Machine-learning estimates, not calculations

2H-MoS2 (space group P6_3/mmc), niobium–scandium defect pair (NbMo–ScMo) / surrogate DFT-HSE06 (remark: shallow levels aren't counted) / charge-state transition level (1-/2-) referenced to the VBM 0.38 eV
aluminum nitride (AlN), arsenic–beryllium defect pair (AsN–BeAl) / ML-DFT-HSE06 (remark: shallow levels aren't counted) / charge-state transition level (1+/0) referenced to the VBM 1.56 eV
monoclinic HfO2 (space group P21/c), As on O's site next to P on Hf's site / surrogate DFT-HSE06 (remark: shallow levels aren't counted) / charge-state transition level (2-/4-) referenced to the VBM 5.38 eV
C-type Y2O3, zinc–vacancy defect pair (ZnY–VY) / surrogate DFT-HSE06 (remark: shallow levels aren't counted) / charge-state transition level (3-/4-) referenced to the VBM 2.31 eV
alpha-Al2O3 (space group R-3c), F on O's site next to Te on O's site / ML-DFT-HSE06 (remark: shallow levels aren't counted) / charge-state transition level (2+/1+) referenced to the VBM 1.68 eV
gallium nitride (GaN), indium–cobalt defect pair (In_Ga–Co_i) / estimated DFT-HSE06 (remark: shallow levels aren't counted) / charge-state transition level (3+/2+) referenced to the VBM 0.09 eV
tetragonal SrTiO3, vacancy–manganese defect pair (Va_Sr–Mn_i) / ML-DFT-HSE06 (remark: shallow levels aren't counted) / charge-state transition level (3+/2+) referenced to the VBM 0.4 eV
quartz (SiO2) (space group P3_221), arsenic–nitrogen defect pair (AsO–NO) / surrogate DFT-HSE06 (remark: shallow levels aren't counted) / charge-state transition level (2+/1+) referenced to the VBM 1.68 eV
beta-Si3N4 (space group P6_3/m), germanium–yttrium defect pair (GeSi–YSi) / estimated DFT-HSE06 (remark: shallow levels aren't counted) / charge-state transition level (0/1-) referenced to the VBM 0.93 eV
zinc oxide (ZnO), hafnium–vacancy defect pair (HfZn–VO) / ML-predicted DFT-HSE06 (remark: shallow levels aren't counted) / charge-state transition level (4+/2+) referenced to the VBM 0.87 eV
gallium arsenide (GaAs), lithium–lithium defect pair (Li_i–Li_i) / estimated DFT-HSE06 (remark: shallow levels aren't counted) / charge-state transition level (2+/0) referenced to the VBM 1.26 eV
A-La2O3, lithium–niobium defect pair (LiLa–NbLa) / ML-DFT-HSE06 (remark: shallow levels aren't counted) / charge-state transition level (0/1-) referenced to the VBM 3.94 eV
monoclinic ZrO2, fluorine–tin defect pair (FO–SnZr) / ML-estimated DFT-HSE06 (remark: shallow levels aren't counted) / charge-state transition level (1+/1-) referenced to the VBM 3.87 eV
C (space group Fd-3m), vacancy–copper defect pair (Va_C–Cu_i) / ML-DFT-HSE06 (remark: shallow levels aren't counted) / charge-state transition level (1+/0) referenced to the VBM 0.71 eV
hafnium zirconium oxide (HfZrO4) (space group Pc), indium–lithium defect pair (InHf–LiHf), long-range-ordered alloy / estimated DFT-HSE06 (remark: shallow levels aren't counted) / charge-state transition level (2-/4-) referenced to the VBM 1.92 eV
cadmium telluride (CdTe), magnesium–vacancy defect pair (MgCd–VCd) / ML-DFT-HSE06 (remark: shallow levels aren't counted) / charge-state transition level (0/2-) referenced to the VBM 0.61 eV
Si, cobalt–lithium defect pair (Co_i–Li_i) / ML-predicted DFT-HSE06 (remark: shallow levels aren't counted) / charge-state transition level (2+/1+) referenced to the VBM 0.68 eV
indium gallium zinc oxide (InGaZnO4) (space group P2/m), rhenium–hydrogen defect pair (Re_Ga–H_i), long-range-ordered alloy / estimated DFT-HSE06 (remark: shallow levels aren't counted) / charge-state transition level (2+/1+) referenced to the VBM 2.4 eV
4H-SiC, oxygen–lithium defect pair (O_C–Li_i) / ML-DFT-HSE06 (remark: shallow levels aren't counted) / charge-state transition level (3+/1+) referenced to the VBM 1.11 eV
β-Ga2O3, tungsten–sodium defect pair (W_Ga–Na_i) / ML-DFT-HSE06 (remark: shallow levels aren't counted) / charge-state transition level (2+/1+) referenced to the VBM 3.13 eV
rutile SnO2 (space group P42/mnm), Si on Sn's site next to interstitial Na / surrogate DFT-HSE06 (remark: shallow levels aren't counted) / charge-state transition level (2+/1+) referenced to the VBM 0.15 eV
Si2N2O (space group Cmc2_1), zinc–chlorine defect pair (Zn_Si–Cl_i) / ML-DFT-HSE06 (remark: shallow levels aren't counted) / charge-state transition level (1+/0) referenced to the VBM 0.38 eV
bixbyite In2O3 (space group Ia-3), boron–molybdenum defect pair (BIn–MoIn) / ML-predicted DFT-HSE06 (remark: shallow levels aren't counted) / charge-state transition level (3+/2+) referenced to the VBM 1.78 eV
cuprite (Cu2O), manganese–nickel defect pair (MnCu–NiCu) / surrogate DFT-HSE06 (remark: shallow levels aren't counted) / charge-state transition level (1+/0) referenced to the VBM 1.31 eV